# Estimates from a network trained on simulations for materials that may not exist (not calculations)

[ML-r²SCAN+rVV10] tellurium (10-10) [P3121]/BaAu2P4 (001) [Fddd] interface, fit 2: interfacial dipole = -0.34 eV
[ML-HSE06] F4 K1 Yb1 (No. 88): predicted smallest direct gap = 6.54 eV
[ML-r²SCAN and HSE06] Cr1 Cu1 P2 S7 (No. 5): maximum piezoelectric energy-harvesting figure of merit (FOM) = 0.41 GPa
[ML-r²SCAN+rVV10] As1 Ca3 Ni2 (No. 164): mean atomic volume = 22.6 Å³ per atom
[ML-r²SCAN+rVV10] LaYGeBiI3Cl2 (R-3m): second-order elastic constant C33 = 15 GPa
[ML-r²SCAN with HSE06 band edges] In1 Li1 Mo3 O8 (No. 156), rhenium substitutional on molybdenum, in the growth that favours it most (remark: further charges may be stable): formation energy (charge -1, Fermi level at VBM) = 3.27 eV
[ML-r2SCAN] C2 Hf1 Pt1 Sc2 (No. 194): mean atomic volume = 14.7 Å³ per atom
[ML-r²SCAN with spin–orbit coupling] C8H16Sr2O14 (No. 5): k-linear conduction-band spin-splitting coefficient = 0.0552 eV Å
[ML-r2SCAN] Ba2CaIrTe6 (P-62m): R at λ = 450 nm = 30.8 %
[ML-r²SCAN+rVV10] bismuth (0001) bonded to dinickel silicide (100): interfacial separation = 1.76 Å
[ML-r2SCAN] Ir1 N4 S1 Sr2 (No. 62): FM stabilisation energy against the most favourable competing order = -5 meV per magnetic atom
[ML-r2SCAN] Ba3 Cu22 Rh6 Ti2 (No. 191): ρλ = 19.9 ×10⁻¹⁶ Ω m²
[ML-r²SCAN+rVV10] Mo3 O6 W1 (No. 206): maximum on-site magnetic moment = 1.14 μB
[ML-r²SCAN with spin–orbit coupling] SrCaTe2 (R-3m): hole-band spin splitting = 0.00 meV
[ML-r²SCAN+rVV10] F7 Kr1 Nb1 (No. 14), (10-2) facet: predicted Eg,surf = 3.97 eV
[ML-r²SCAN shifted to the HSE06 gap] La1 Nd1 S6 Sc1 Ti1 (No. 2): birefringence at 589 nm = 0.35